Mg(0001)/KBr(110) interface / ML-r²SCAN+rVV10 (remark: this method failed a lab check) / work of separation W_sep 0.26 J/m^2
Pb(001)/Sn-terminated Zr2SnC(0001) interface / ML-r²SCAN+rVV10 (remark: this method failed a lab check) / work of separation W_sep 1.20 J/m^2
Ir(001) on VC(001) (rock salt structure) / ML-r²SCAN+rVV10 (remark: this method failed a lab check) / work of separation W_sep 3.91 J/m^2
Ca(001)/V2C(111) interface / ML-r²SCAN+rVV10 (remark: this method failed a lab check) / work of separation W_sep 1.95 J/m^2
Cd(0001)/TiSi(110) interface / ML-r²SCAN+rVV10 (remark: this method failed a lab check) / work of separation W_sep 1.36 J/m^2
Cu(111) on Ni2Si(100) (Co2Si structure) / ML-r²SCAN+rVV10 (remark: this method failed a lab check) / work of separation W_sep 3.25 J/m^2
Cu(111) on CeO2(110) (fluorite structure) / ML-r²SCAN+rVV10 (remark: this method failed a lab check) / work of separation W_sep 1.22 J/m^2
Re(0001) on LaAlO3(10−10) (rhombohedral perovskite structure) / ML-r²SCAN+rVV10 (remark: this method failed a lab check) / work of separation W_sep 1.22 J/m^2